A fitted model's guesses for materials that may not exist (not simulated directly):

triclinic MgHg2Te3 (P-1); ML-r2SCAN+rVV10 shifted to the HSE06 gap; E_onset (direct absorption, α = 1/μm) 1.26 eV
monoclinic ZnNp2Se5 (C2/c); ML-r2SCAN shifted to the HSE06 gap; long-wavelength birefringence 0.158
tetragonal Cu5InGe (P4/mmm); ML-r2SCAN; percentage of solar radiation absorbed by an opaque slab 25.4 %
orthorhombic Y3Al7CoPt3Rh (Pmm2); ML-r2SCAN; width of the hyperbolic frequency range 0.000 eV
trigonal strontium magnesium tantalate (P-3m1); ML-r2SCAN shifted to the HSE06 gap; long-wavelength birefringence 0.0149
scheelite-type LiBiMo2O8 (I-4); ML-r2SCAN; electron mass parallel to the c-axis 8.8 mₑ
triclinic ordered Hf0.5Zr0.5O2 (P-1), point defect Sc_Zr, at the chemical potential limit most favorable to the defect; ML-r2SCAN with HSE06 band edges (remark: further charges may be stable); energy of formation for net charge +1 with the electron chemical potential at the VBM 1.11 eV
monoclinic Ni3Ag2Sn4 (C2/m); ML-r2SCAN; lowest Drude plasma frequency 3.83 eV